Neural-network predictions for real and hypothetical materials (not simulated directly)

Compound, Space group, Functional, Static dielectric constant ε_0
Ba2SiO3(CN2), "P-62m, no. 189", ML-PBE0, 9